# ML estimates for known or invented materials

K2AgAlSn4 in P2_1, #4, temperature: 300 / ML-r2SCAN meta-GGA / isotope-pure κ_ph at T = 300 K, averaged over directions (BTE, r2SCAN): 0.73 W/mK
Co6Si2Sn4As3P9 in P-1, #2 / ML-r2SCAN meta-GGA / isotope-pure κ_ph at T = 300 K, averaged over directions (BTE, r2SCAN): 7.7 W/mK
PrEr9Tm2Pt2Sn7Ge3O42 in P-3m1, temperature: 300 / ML-r2SCAN meta-GGA / isotope-pure κ_ph at T = 300 K, averaged over directions (BTE, r2SCAN): 3.13 W/mK
BaNiF6 in R-3m, #166, calculated at 300 K / ML-r2SCAN meta-GGA / lattice thermal conductivity without isotope scattering: 2.39 W/mK
CsLi6IrO6 in R-3m, #166, calculated at 300 K / ML-r2SCAN meta-GGA / lattice thermal conductivity without isotope scattering: 5.9 W/mK
Ca2Fe2TaN5 in Pnnm, #58, calculated at 300 K / ML-r²SCAN+rVV10 / lattice thermal conductivity without isotope scattering: 5.3 W/mK
Mg3Sc2S6 in I4/mmm, #139, calculated at 300 K / ML-r²SCAN+rVV10 / lattice thermal conductivity without isotope scattering: 4.7 W/mK
FeCr8Mo7F48 in P2_12_12_1, #19, calculated at 300 K / ML-r²SCAN+U / lattice thermal conductivity without isotope scattering: 2.36 W/mK
Li2In6As4SeS3 in P21/m, temperature: 300 / ML-r²SCAN+rVV10 / isotope-pure κ_ph at T = 300 K, averaged over directions (BTE, r2SCAN): 4.8 W/mK
Ba3C4N2 in P2_1/c, #14, calculated at 300 K / ML-r2SCAN meta-GGA / lattice thermal conductivity without isotope scattering: 1.40 W/mK
YMg4TaVInN8 in Pmn21 / ML-r2SCAN meta-GGA / isotope-pure κ_ph at T = 300 K, averaged over directions (BTE, r2SCAN): 18.8 W/mK
In9Te10Au3Se5 in P-42m, #111 / ML-r²SCAN+rVV10 / isotope-pure κ_ph at T = 300 K, averaged over directions (BTE, r2SCAN): 0.36 W/mK
HfInGaC2O8 in R-3, #148, calculated at 300 K / ML-r²SCAN+U / lattice thermal conductivity without isotope scattering: 1.63 W/mK
Be2SnZrSb4 in I-4, #82 / ML-r2SCAN meta-GGA / isotope-pure κ_ph at T = 300 K, averaged over directions (BTE, r2SCAN): 12.5 W/mK
CuTaO3 in Pnma, #62, calculated at 300 K / ML-r2SCAN meta-GGA / lattice thermal conductivity without isotope scattering: 3.7 W/mK
Zn2Pt3O8 in C2/m, temperature: 300 / ML-r2SCAN meta-GGA / isotope-pure κ_ph at T = 300 K, averaged over directions (BTE, r2SCAN): 22.3 W/mK
Sr3Y2P4 in P41, at 300 K / ML-r²SCAN+rVV10 / lattice thermal conductivity without isotope scattering: 1.98 W/mK
C11H12O2 in P-1, #2 / ML-r2SCAN meta-GGA / isotope-pure κ_ph at T = 300 K, averaged over directions (BTE, r2SCAN): 1.63 W/mK
C19H15N3O2 in P-1, #2, calculated at 300 K / ML-r²SCAN+U / lattice thermal conductivity without isotope scattering: 1.64 W/mK
Hf(CO3)2 in P-3, #147, calculated at 300 K / ML-r2SCAN meta-GGA / lattice thermal conductivity without isotope scattering: 2.25 W/mK
TmGaO3 in Pnma, #62, calculated at 300 K / ML-r²SCAN+U / lattice thermal conductivity without isotope scattering: 6.5 W/mK
ZrTa(PO4)2 in P2_1/m, #11, calculated at 300 K / ML-r2SCAN meta-GGA / lattice thermal conductivity without isotope scattering: 5.9 W/mK
Ba3SnO5 in I4/mcm / ML-r2SCAN meta-GGA / isotope-pure κ_ph at T = 300 K, averaged over directions (BTE, r2SCAN): 1.16 W/mK
LaDy3Se6 in P2_1/m, #11, calculated at 300 K / ML-r2SCAN meta-GGA / lattice thermal conductivity without isotope scattering: 2.26 W/mK